Properties predicted by machine learning for known or invented materials.

[ML-r2SCAN] TlYO3 (space group R3m, no. 160): estimated band gap = 1.32 eV
[ML-r²SCAN+rVV10] NbVGaS4 (space group P6_3mc, no. 186), neutral sulfur vacancy, S-rich: defect formation energy = 3.23 eV
[ML-r²SCAN with HSE06's shift] amorphous Ga36Ge17Se47 (remark: a learned potential made the glass; this method failed a lab check): estimated Tauc gap = 1.14 eV
[ML-r2SCAN] LaTa on amorphous SiO2 (remark: a learned potential made the glass): unrelaxed work of separation = 2.35 J/m²
[ML-r2SCAN] Sc4CS2Se (space group P21/c): plasma frequency = 3.05 eV
[ML-r²SCAN and HSE06] Cs2CdF4 (space group I4/mmm, no. 139): static permittivity = 8.2
[ML-r2SCAN] Li2CrO4 (space group R3m, no. 160) (remark: without LO-TO splitting): top optical phonon = 976 cm-1
[an ML model of the study of a defect (r²SCAN, against HSE06's band edges, with one trapped carrier's self-interaction removed)] SmBi2O4Br (space group P4/mmm, no. 123), samarium-site tantalum (remark: further charges may be stable): defect's formation energy in mid-gap, under the growth that favours it = -0.28 eV
[ML-r2SCAN] Be2Co3Si (space group Cmmm, no. 65), (010) surface plane: adsorption energy of O by r2SCAN = -1.10 eV
[an ML model of a dielectric-dependent hybrid with spin–orbit coupling] PbHfxTi1−xO3 (x = 0.75)–SrZrxSn1−xO3 (x = 0.5) heterointerface grown on KTaO3(001) (remark: this method failed a lab check): hole barrier from the first layer into the second = 1.54 eV
[ML-r2SCAN] HfCoMo5 (space group P4/mmm, no. 123): energy of formation = 0.04 eV/atom
[ML-r2SCAN] Ta5V5Ga6 (space group Pm), (10-1) surface: work function = 4.35 eV
[ML-r²SCAN+rVV10] Ca2AuN (space group Cmcm): estimated band gap = 0.00 eV
[ML-r²SCAN+rVV10 with HSE06 band edges] Si3N4(0001) (β-silicon nitride type) covered by Tl(0001): electron barrier = 3.62 eV
[ML-r²SCAN with HSE06's shift] amorphous Se0.88Ga0.12 (remark: a learned potential made the glass; this method failed a lab check): estimated Tauc gap = 1.34 eV
[ML-HSE06] Sr3Ga2S6 (space group C2/c, no. 15), sulfur-on-gallium antisite (remark: further charges may be stable): transition level above valence band (+1/0) = 1.08 eV
[ML-r²SCAN+U] Cs3GeSn2O9 (space group R-3m) (remark: without LO-TO splitting): top optical phonon = 722 cm-1
[ML-r²SCAN+rVV10] bilayer PtC3NH4I (remark: this method failed a lab check): work of separation = 0.246 J/m²
[ML-r2SCAN] Sc3Mn2NiAuN2 (space group P4/mmm, no. 123): estimated band gap = 0.00 eV
[ML-r2SCAN] amorphous Mo0.55Nb0.32Ti0.13 (remark: a learned potential made the glass): formation energy = 0.20 eV/atom
[ML-r²SCAN+rVV10 with HSE06 band edges] P-421c Pd4Se(001) on Ia-3 Lu2O3(110) (remark: this method failed a lab check): electron barrier = 2.85 eV
[ML-r2SCAN] Ba2PdPt3F4 (space group P42/m): estimated band gap = 0.00 eV
[ML-r²SCAN+rVV10] K2PdBr4Cl2 (space group C2/m, no. 12): hole mass = 1.22 m_e
[ML-r²SCAN+rVV10] Ag3Au(SO4)Te (space group C2/c, no. 15), at 300 K: isotopically pure lattice thermal conductivity = 0.73 W/(m K)